Estimates for ideal, clean interfaces

ThP(100) on a Mo2B(211) substrate; ML-predicted r²SCAN+rVV10; work of separation: 2.9 J/m²
Ta2N(0001) on a Ti(0001) substrate; ML-predicted r²SCAN+rVV10; work of separation: 5.8 J/m²